Rough figures, taken from calculations and perturbed at random

With approximate DFT-HSE06, we obtain for the C(N)-Li(Al) complex in 2H-aluminium nitride (remark: C_N–Li_Al(+4) can rearrange into a lower defect; C_N–Li_Al(+4) may not be converged; C_N–Li_Al can rearrange into a lower defect) a binding energy (positive if they attract) (C_N(+3) + Li_Al(+1) → C_N–Li_Al(+4)) of 5.87 eV.